At the ML-HSE06 level, Cs2Th2S5 (P21/c) shows a predicted direct band gap of 2.93 eV.
At the ML-r2SCAN level, LiTlS2 (I-42d, no. 122) shows a predicted direct band gap of 1.67 eV.
According to ML-HSEsol, TiLa2Ge2N6 (P-1, no. 2) has a predicted direct band gap of 3.21 eV.
According to ML-r2SCAN, K2BaCaF6 (P21/c, no. 14) has a predicted direct band gap of 7.25 eV.
According to ML-HSE06, Rb2KOsTeBrF4 (I4mm, no. 107) has a predicted direct band gap of 2.12 eV.
According to ML-HSE06, BaTi2Se4 (P-1, no. 2) has a predicted direct band gap of 1.37 eV.
At the ML-HSE06 level, FrSr2F5 (I4/mmm, no. 139) shows a predicted direct band gap of 7.95 eV.
According to ML-r²SCAN+rVV10, C7H7ZnAlO6 (C2/c) has a predicted direct band gap of 4.36 eV.
At the ML-r2SCAN level, tetralithium orthosilicate (Li4SiO4) (P-1, no. 2) shows a predicted direct band gap of 6.18 eV.
At the ML-r²SCAN+rVV10 level, H14RuC18SN3O (P21, no. 4) shows a predicted direct band gap of 1.31 eV.
At the ML-HSE06 level, SrCuF4 (C2/m) shows a predicted direct band gap of 5.32 eV.
According to ML-r²SCAN+U, MnScGaO4 (P1, no. 1) has a predicted direct band gap of 2.31 eV.
According to ML-r²SCAN+rVV10, K5NpSe6 (C2/m, no. 12) has a predicted direct band gap of 0.58 eV.
At the ML-r2SCAN level, barium bromate (Ba(BrO3)2) (Pa-3, no. 205) shows a predicted direct band gap of 5.10 eV.
At the ML-HSE06 level, magnesium sulphate (MgSO4) (Pban, no. 50) shows a predicted direct band gap of 7.90 eV.
According to ML-r²SCAN+rVV10, C3B8CuN2O4 (P-1, no. 2) has a predicted direct band gap of 1.03 eV.
At the ML-HSE06 level, strontium chlorite (Sr(ClO2)2) (Ccce, no. 68) shows a predicted direct band gap of 4.22 eV.
According to ML-GW (G0W0@r²SCAN), Ca2La2Hf2O9 (P3m1, no. 156) has a predicted direct band gap of 6.45 eV.
According to ML-r²SCAN+rVV10, Hg2Br3F (C2/m) has a predicted direct band gap of 2.56 eV.
At the ML-r²SCAN+U level, Na2MnO2 (C2/m, no. 12) shows a predicted direct band gap of 1.44 eV.
At the ML-r2SCAN level, AlTa(AsO4)2(SO4) (Cc) shows a predicted direct band gap of 4.04 eV.
According to ML-r²SCAN+rVV10, Ag2EuSnSe4 (I-4, no. 82) has a predicted direct band gap of 0.21 eV.
At the ML-r2SCAN level, AlZr3N5 (P-31m, no. 162) shows a predicted direct band gap of 1.38 eV.
According to ML-r²SCAN+rVV10, ScAlN2 (Pna21, no. 33) has a predicted direct band gap of 3.72 eV.
According to ML-HSE06+D3, Cs2SiSe2S (C2/m, no. 12) has a predicted direct band gap of 3.64 eV.
At the ML-r²SCAN+U level, CaZnSb2As2W4O20 (P-1, no. 2) shows a predicted direct band gap of 2.80 eV.
At the ML-r2SCAN level, NaAsN2 (I-42d, no. 122) shows a predicted direct band gap of 3.65 eV.
At the ML-HSE06 level, NaSi3O3 (Pmn21) shows a predicted direct band gap of 1.77 eV.
According to ML-r²SCAN+U, W(TeO3)(TeO4) (P3, no. 143) has a predicted direct band gap of 3.18 eV.
At the ML-HSE06 level, Cs6Mg2CdBrCl11 (C2/m, no. 12) shows a predicted direct band gap of 5.16 eV.
According to ML-HSE06, As3S4Br (C2/m, no. 12) has a predicted direct band gap of 1.92 eV.
According to ML-r²SCAN+D4, Ga2TeS5 (C2/m, no. 12) has a predicted direct band gap of 1.45 eV.